Properties predicted by machine learning:

compound	space group	theory	total (electronic + ionic) dielectric constant
C15H14ClN	Cc	ML-r2SCAN and r2SCAN+rVV10	3.71
Tl3SbO4	P63	ML-r2SCAN	12.4
La5O4(TeO3)2Cl3	C2/m	ML-r2SCAN	18.8
Na2ZrOSe2	P21/c	ML-r2SCAN	12.1
BaMgNi3Te2O11	Pmc21	ML-r2SCAN+U and HSE06	11.0
Na12Ge3As4Se18	R-3c	ML-r2SCAN+rVV10	11.0
RbNi2IrBr6F3	C2/c	ML-r2SCAN+U and HSE06	6.55
PtTa2O6	Pbcn	ML-r2SCAN+U, with HSE06's ε∞	24.8
Ba3V6Sn3SO27	Cm	ML-r2SCANh	11.0
SrCr2Se4	Fd-3m	ML-r2SCAN and HSE06	11.2
BaCu2GeSe3S5	I222	ML-r2SCAN and r2SCAN+rVV10	11.2
NaBrO2	P21/c	ML-r2SCAN	5.92
Ra2Sc2(Ga2O5)(GaO3)2	C2/c	ML-r2SCAN	14.7
Tm8Si8Se7S21	Cm	ML-r2SCAN	10.3
K9Zr2H21Os	Amm2	ML-r2SCAN	8.1
AlV2Ni9O20	P1	ML-r2SCAN+U, with HSE06's ε∞	13.0
ScSbF8	P-1	ML-r2SCAN and r2SCAN+rVV10	5.68
Sr4IrO6	R-3c	ML-r2SCAN and HSE06	14.4
SrS2O7	P-1	ML-r2SCAN	4.70
CsSm3F10	Fm-3m	ML-r2SCAN	8.5
SrCrO4	I41/amd	ML-r2SCAN	7.3
Na2TeO4·H2O	P21	ML-r2SCAN	7.0
SrBi2PtO6	R3	ML-HSE06	30.8
Sr3SbV2O9	C2	ML-r2SCAN+U and HSE06	31.4